PtS (space group P-1), (010) surface by ML-RPBE → hydrogen adsorption energy calculated with the RPBE functional -0.2 eV
La$_4$Na$_3$Ge(111) (space group Pmm2, No. 25) by an ML model of the study of adsorption in HSE06+D4 (starting from r2SCAN's structures) → HSE06-D4 adsorption energy of CO -2.5 eV
MgZr$_2$Bi$_3$Pt$_{15}$(111) (space group P4/mmm, No. 123) by ML-RPBE → adsorption energy of OOH calculated with the RPBE functional 3.0 eV
CdSnP2 (space group P43212), (001) surface by ML-RPBE → carbon adsorption energy calculated with the RPBE functional 3.6 eV
TaPtPb(210) (space group Pnma, No. 62) by ML-r2SCAN → E$_{ad}$ of H using r²SCAN -0.6 eV
Ac$_3$Zr$_4$In$_4$Ge$_2$O$_5$(010) (space group Cmmm, No. 65) by ML-RPBE → hydrogen adsorption energy calculated with the RPBE functional -0.1 eV
TiGaC$_2$(10$\bar{1}$4) (space group R$\bar{3}$m, No. 166) by an ML model of the study of adsorption in HSE06+D4 (starting from r2SCAN's structures) → energy change on oxygen adsorption using the HSE06 hybrid functional with Grimme's D4 dispersion -0.4 eV
LiGa4Al12As16 (space group I-43m), (110) surface by ML-RPBE → nitrogen adsorption energy calculated with the RPBE functional 0.0 eV
Sc$_3$Au$_2$Al$_4$(10$\bar{1}$) (space group C2/m, No. 12) by ML-RPBE → oxygen adsorption energy calculated with the RPBE functional -2.3 eV
Ni$_2$IrPd(001) (space group P4/mmm, No. 123) by an ML model of the study of adsorption in HSE06+D4 (starting from r2SCAN's structures) → energy change on sulfur adsorption using the HSE06 hybrid functional with Grimme's D4 dispersion -2.2 eV
SrZnAs$_2$(100) (space group I4/mmm, No. 139) by an ML model of the study of adsorption in HSE06+D4 (starting from r2SCAN's structures) → HSE06-D4 adsorption energy of CO -0.6 eV
NaTi$_{12}$Mg$_6$O$_6$N$_6$(0001) (space group P$\bar{6}$2m, No. 189) by ML-r2SCAN → E$_{ad}$ of F using r²SCAN -2.3 eV
Ta$_3$Rh$_8$W$_2$(02$\bar{2}$1) (space group P$\bar{3}$, No. 147) by ML-RPBE → carbon adsorption energy calculated with the RPBE functional 1.5 eV
Sr2Pt2Ge (space group C2/c), (11-1) surface by ML-r2SCAN → E$_{ad}$ of S using r²SCAN -2.6 eV
RbCoPuCl$_6$(2$\bar{1}$$\bar{1}$2) (space group P312, No. 149) by an ML model of the study of adsorption in HSE06+D4 (starting from r2SCAN's structures) → HSE06-D4 adsorption energy of CO -0.5 eV
SrLaNiAs2 (space group C2/m), (001) surface by an ML model of the study of adsorption in HSE06+D4 (starting from r2SCAN's structures) → energy change on hydrogen adsorption using the HSE06 hybrid functional with Grimme's D4 dispersion -0.1 eV
RuRh$_2$Mn(001) (space group P4/mmm, No. 123) by an ML model of the study of adsorption in HSE06+D4 (starting from r2SCAN's structures) → HSE06-D4 adsorption energy of CO -2.4 eV
Mg$_3$CdIn$_8$S$_{16}$(001) (space group P2/m, No. 10) by an ML model of the study of adsorption in HSE06 (starting from r2SCAN+rVV10's structures) → hybrid-DFT (HSE06) adsorption energy for *S 0.8 eV
Fe$_3$Ir(011) (space group Pnma, No. 62) by ML-RPBE → sulfur adsorption energy calculated with the RPBE functional -2.0 eV
NaMgIrH$_6$(102) (space group P4/nmm, No. 129) by ML-BEEF-vdW, on RPBE's structures → BEEF-vdW adsorption energy of OOH 3.9 eV
LaTa$_5$Si$_2$(110) (space group Immm, No. 71) by ML-BEEF-vdW, on RPBE's structures → BEEF-vdW adsorption energy of CO -2.7 eV
Au3C (space group P-4m2), (001) surface by ML-r2SCAN → E$_{ad}$ of F using r²SCAN 0.4 eV
Sc$_3$SbTe$_6$(11$\bar{2}$0) (space group R3m, No. 160) by ML-RPBE → hydrogen adsorption energy calculated with the RPBE functional 0.2 eV
gallium(III) antimonide(110) (space group F$\bar{4}$3m, No. 216) by ML-BEEF-vdW, on RPBE's structures → BEEF-vdW hydrogen adsorption energy E$_{ads}$ 0.7 eV
Zr$_4$CN$_3$(10$\bar{1}$7) (space group R$\bar{3}$m, No. 166) by ML-r2SCAN → *HCOO adsorption energy ΔE from r2SCAN -3.1 eV
LaGa$_6$(201) (space group C2/m, No. 12) by ML-RPBE → hydrogen adsorption energy calculated with the RPBE functional 0.0 eV
Hf$_3$PtSn$_7$(001) (space group Pnma, No. 62) by ML-RPBE → nitrogen adsorption energy calculated with the RPBE functional -0.9 eV
La3Pt4Mn4 (space group Immm), (100) surface by ML-RPBE → adsorption energy of CO calculated with the RPBE functional -1.2 eV
Sc$_7$Mn$_6$Ge$_8$(105) (space group I4/mmm, No. 139) by ML-RPBE → adsorption energy of NH calculated with the RPBE functional -1.4 eV
PdAg$_2$Au$_9$(100) (space group P4/mmm, No. 123) by an ML model of the study of adsorption in HSE06+D4 (starting from r2SCAN's structures) → energy change on oxygen adsorption using the HSE06 hybrid functional with Grimme's D4 dispersion 2.5 eV
ThSiCu(105) (space group I4$_1$/amd, No. 141) by ML-RPBE → nitrogen adsorption energy calculated with the RPBE functional -1.8 eV
Tm2MoSc3 (space group R-3m), (10-11) surface by an ML model of the study of adsorption in HSE06 (starting from r2SCAN's structures) → E$_{ads}$ of OH (HSE06) -2.6 eV